According to ML-r2SCAN on a learned potential's paths, vacancy-mediated selenium self-diffusion in NiRh2Se4 (Fd-3m) (path: the easiest) has a migration barrier of 1.11 eV. According to ML-r2SCAN meta-GGA, Cr3Co6MgH10 (C2/m) has a bulk modulus of 127 GPa. According to ML-r2SCAN meta-GGA, Cd4In2O7 (P63/mmc) has a predicted band gap of 0.34 eV. At the ML-HSE06 on a learned potential's paths level, vacancy-mediated yttrium self-diffusion in YVO4 (I41/amd) (ion charge: 3, path: the easiest) shows a migration barrier of 2.37 eV. At the ML-r2SCAN+rVV10 level, amorphous As57Ge3Se40 (remark: a learned potential made the glass) shows a Young's modulus of 17.9 GPa. At the ML-r2SCAN with HSE06's shift level, ZrO2–HfO2–SiO2–La2O3 glass (57.9 mol% ZrO2, 25.4 mol% HfO2, 15.2 mol% SiO2, 1.5 mol% La2O3) (remark: a learned potential made the glass; this method failed a lab check) shows a predicted Tauc gap of 5.29 eV. According to ML-r2SCAN meta-GGA, the (10-10) surface of CsPd2Sb (P63/mmc) has a work function of 3.02 eV. According to ML-HSE06 hybrid DFT, P vacancy in SrMg5P4 (P-3m1) (remark: further charges may be stable) has a transition level above valence band (+1/0) of 1.85 eV. According to ML-r2SCAN meta-GGA, a film of RhPb on a-Al2O3 (remark: a learned potential made the glass; this method failed a lab check) has an effective work function of 4.17 eV. According to ML-RPBE, the Ta5Ti3C3S7(110) surface (F-43m) has an adsorption energy of H by RPBE of -0.57 eV. At the ML-r2SCAN on a learned potential's paths level, vacancy-mediated zinc self-diffusion in ZnSnO3 (Pnma) (ion charge: 2, path: the easiest) shows a migration barrier of 1.97 eV. According to ML-r2SCAN meta-GGA, AgIn7Zr8F48 (P-1) has a predicted band gap of 1.64 eV.